Approximate values from a learned model for materials that may not exist (not calculations)

yttrium scandium titanium nitride (YSc2Ti3N3) (P3m1); ML-r²SCAN; B0: 133 GPa
W2Au intermetallic (P42/mnm); ML-r²SCAN; B0: 270 GPa
Mo2TeS3 (P-6m2); ML-r2SCAN+rVV10; B0: 53 GPa
ordered PrIn0.25Ga0.75 (I4mm); ML-r²SCAN; B0: 57 GPa
Co3B10MoOs6C (Pmmm); ML-r²SCAN; B0: 338 GPa
Ag2S2SnTe (Imm2); ML-r²SCAN; B0: 48.8 GPa
Co3Te4S2 (Cm); ML-r²SCAN; B0: 62 GPa
Au6Cu2HfInZr2 (Amm2); ML-r²SCAN; B0: 147 GPa
F8GeTi (P4212); ML-r2SCAN+rVV10; B0: 31.1 GPa
BaIrF6 (barium hexafluoroiridate(IV)) (R-3m); ML-r²SCAN; B0: 59 GPa
CsHgPb2F7 (Immm); ML-r²SCAN; B0: 49.5 GPa
Ba2Br3F3Na2 (Pnma); ML-r²SCAN; B0: 32.6 GPa
YPd2Ni2 intermetallic (I4/mmm); ML-r²SCAN; B0: 144 GPa
FeO6PtTe (C2/c); ML-r²SCAN; B0: 157 GPa
Pd5AuGa intermetallic (P4/mmm); ML-r²SCAN; B0: 164 GPa
molybdenum chromium gallium carbide (Mo3CrGa2C2) (P3m1); ML-r²SCAN; B0: 191 GPa